# ML estimates (not first-principles results)

- PrI₂At(001) surface (Cmcm, orthorhombic): ML-r2SCAN+rVV10 specific surface energy 0.2 J m⁻²
- GaIrLa(110) surface (Pnma, orthorhombic): ML-r2SCAN specific surface energy 1.1 J m⁻²
- MgZr2Cu6 (P6/mmm), (11-20) surface: ML-r2SCAN specific surface energy 1.7 J m⁻²
- SnTi₂Y₂Si₂O₁₃(112̄0) surface (P312, trigonal): ML-r2SCAN specific surface energy 1.3 J m⁻²